# Machine-learning estimates for possibly hypothetical materials (not calculations)

With ML-r²SCAN with HSE06 band edges, we obtain for O vacancy in Ba2GeO4 (I4/mmm) (in the growth that favours it most) (remark: further charges may be stable) a formation energy (EF = Eg/2) of 0.1 eV.
Calculations on a (211) slab of Ac3AlN (Pm-3m) with ML-r2SCAN meta-GGA yield a surface energy per unit area of 0.8 J/m².